trigonal LuCuSe2 [P3m1] (at 300 K) was studied in ML-r2SCAN meta-GGA, where its median mean free path Λ of thermal energy carriers equals 70 nm.